Ti11Mn8GaRu [P-3m1] was studied in ML-r2SCAN, where its dip position in the reflection spectrum equals 510 nm.
Within ML-r2SCAN+rVV10, C28H40I4N2Nb [P1] is found to have a volume of 10.6 A^3/atom.
Within ML-HSE06 + spin-orbit coupling, Hg0.25Zn0.75S/Si0.96875Ge0.03125 on Si0.375Ge0.625(001) is found to have an estimated energy gap of Hg0.25Zn0.75S of 2.03 eV.
LaCrO3 [Pnma] was studied in ML-r2SCAN+U, where its phonon free energy at 100 K equals 61.5 meV atom⁻¹.